Approximate values: calculated results with some random noise added.

This section concerns a substitutional Cd impurity (Al or Ga site) at the AlAs/GaAs(001) interface (incorporated dose: 1.56x10^14 at/cm2), whose ΔE (substituting for Al in bulk AlAs, relative to the main interface site) in approximate HSE is 0.1 eV.
With approximate r²SCAN, the segregation energy per point defect for a Σ9(221) grain boundary in Rh with Cl for its roomy atom and Cl for its tight atom is -2.28 eV.
Our approximate r²SCAN+rVV10 with HSE06 band edges estimate of the Φ_Bp for the Mo2B(101) (I4/mcm)/AlGaN2(100) (Pmc2_1) [wurtzite (11-20)] contact (remark: this method failed a lab check: a barrier's change between two metals on one substrate) is 2.80 eV.
System: Re dissolved in Mo at 600 K; functional: approximate r²SCAN; lowest site segregation energy ΔE_seg: -0.4 eV.
Note on B substituting for Si in plane 3 (site 1, 4 Si neighbors) at the a-Ti0.50Si0.50/Si interface, wide sample 1: bulk-to-site segregation energy with approximate r²SCAN (VASP, unrelaxed) is -0.84 eV.
As for the Cu_{i}–In_{Si} center in Si, the E_b for neutral defects (energy cost of separating the pair) with approximate HSE comes out at 1.7 eV.
For an Au(001)/GaN(10−10) stack (remark: this method failed its lab check), approximate r²SCAN+rVV10 gives the ideal work of separation as 1.3 J m⁻².
Entry for In on Hf's site next to a vacancy of O in monoclinic HfO2 (P21/c): approximate r²SCAN lowest total energy found for defects 4.98 Å apart minus that of the nearest pair in the +1 charge state = about 0.81 eV.
Density functional theory with approximate HSE puts the E_b for N_{O}⁺¹ + F_{i}⁻¹ → (N_{O}–F_{i})⁰ (energy cost of separating the pair) for the F_{i}–N_{O} center in monoclinic ZrO2 (remark: N_O–F_i(0) can rearrange into a lower defect; N_O–F_i can rearrange into a lower defect; F_i can rearrange into a lower defect) at 1.48 eV.
The approximate r²SCAN valence band offset ΔE_v (positive if lower in GaAs) for the In0.25Ga0.75As-on-GaAs(001) heterointerface is 0.2 eV.
In approximate r²SCAN+rVV10 with HSE06 band edges, the valence band offset ΔE_v (positive if lower in Nd2O2Se) associated with CeO2(111) (Fm-3m) on a Nd2O2Se(0001) (P-3m1) substrate (remark: 4f levels left out) is about -1.38 eV.
With the approximate r²SCAN with HSE06 band edges functional, the Φ_Bn for Si(100) contacted by PdSi, with Pt segregated at the interface (remark: this method failed its lab check) works out to about 0.70 eV.
Within the approximate HSE06+SOC approximation, the bulk-to-site segregation energy for an amorphous Ti0.50(Si,Ge)0.50 contact on Si0.5Ge0.5 (sample 3) with S next to 1 Ti, 3 Ge and 2 Si atoms at void site 1 of the film takes the value -2.4 eV.
We consider a (20-23) grain boundary in Ru with C in hole 1 and S for its roomy atom and its tight atom taken out, for which the approximate r²SCAN (Ansatz, on a learned potential's structure, coarse mesh) segregation energy per point defect is -1.93 eV.
Checked the approximate HSE06+SOC valence band offset ΔE_v (positive if lower in In0.125Al0.5625Ga0.3125N) for the AlxGa1−xN (x = 0.8125)/In0.125Al0.5625Ga0.3125N heterojunction on GaN(0001) (remark: this method failed a lab check: barrier for holes) and got about 0.0 eV.
For the Li_{i}–Li_{Ga} center in GaN, the E_b for Li_{Ga}⁻² + Li_{i}⁺¹ → (Li_{Ga}–Li_{i})⁻¹ (energy cost of separating the pair) expected from approximate HSE is 1.87 eV.
